Learned estimates of DFT results.

ML-r²SCAN gives CaY3Cu4 in R-3m a plasma energy of 4.41 eV.
ML-r²SCAN gives SrLaMg3Ga3Fe3 in P-62m a plasma energy of 2.19 eV.